Approximate values from a learned model (not simulated directly):

formula & space group & method & estimated bandgap energy [eV] \\
\hline
Ge$_{16}$H$_{12}$MgCl$_2$Hf$_4$O$_2$ & C2/c & ML-r²SCAN+rVV10 & 0.6 \\
Hf3Ce3PuTe8 & R-3m & ML-r²SCAN+rVV10 & 0.0 \\